Estimated by a model fitted to DFT

[ML-HSE06] zinc-blende GaP (F-43m), Be_i-Mn_i complex: binding energy (positive if they attract) (Fermi level at the valence band's top) = -0.91 eV
[estimated HSE06] hexagonal La2O3, C at an interstitial site as a nearest neighbour of one Mn atom in an interstitial position: binding energy of the complex formed via C_i(-2) + Mn_i(-1) → C_i–Mn_i(-3) = 0.54 eV
[surrogate HSE06] cubic BN, Cl on N's site next to interstitial Fe: binding energy of the complex formed via Cl_N(0) + Fe_i(-1) → Cl_N–Fe_i(-1) = 1.77 eV
[ML-predicted HSE06] bulk 2H-MoS2, complex of O in place of one S atom and Sn on the Mo site: binding energy (attraction positive) for O_S(0) + Sn_Mo(-2) → O_S–Sn_Mo(-2) = 0.29 eV
[estimated HSE06] monoclinic ZrO2, K on Zr's site next to Si on Zr's site: complex binding energy, K_Zr(-1) + Si_Zr(0) → K_Zr–Si_Zr(-1) = 1.78 eV
[estimated HSE06] MgO (Fm-3m), complex of an extra, interstitial H atom and a Ni interstitial: binding energy with pair and constituents neutral = 1.09 eV
[estimated HSE06] wurtzite AlN (P63mc), Be_Al-Sn_Al pair: neutral-state association energy = 4.39 eV
[estimated HSE06] 2H-WSe2 (P63/mmc), complex of substitutional Ni on the W site and a single Si atom replacing W at nearest-neighbour separation: binding energy of the -2 complex = 0.03 eV
[surrogate HSE06] wurtzite GaN (P63mc), S_N-V_Ga complex: binding energy (positive if they attract) (Fermi level at mid-gap) = 2.35 eV
[ML-HSE06] silicon, Ni on Si's site next to interstitial Be: binding energy of the -1 complex = 1.04 eV
[ML-predicted HSE06] anatase TiO2 (I41/amd), single P atom replacing Ti and the Na interstitial side by side: complex binding energy, P_Ti(+1) + Na_i(+1) → P_Ti–Na_i(+2) = 0.19 eV
[surrogate HSE06] α-Al2O3, Be on Al's site next to Si on O's site: binding energy for Be_Al(-1) + Si_O(+4) → Be_Al–Si_O(+3) = 3.95 eV
[ML-estimated HSE06] bulk 2H-WS2, C_S-C_S complex: energy lowering upon pairing, C_S(0) + C_S(0) → C_S–C_S(0) = 1.37 eV
[ML-HSE06] 4H-SiC (P63mc), Al_Si-Co_i complex: binding energy in the neutral charge state = 3.14 eV
[estimated HSE06] cubic Y2O3 (Ia-3), first-neighbour pair formed by Ca on the Y sublattice and the Cu_i defect: binding energy (positive if they attract) (Ca_Y(-1) + Cu_i(-1) → Ca_Y–Cu_i(-2)) = -0.07 eV
[ML-estimated HSE06] polar orthorhombic HfO2, substitutional C on the O site and the Se_O substitutional defect on neighbouring sites: binding energy (attraction positive) for C_O(-2) + Se_O(0) → C_O–Se_O(-2) = 0.35 eV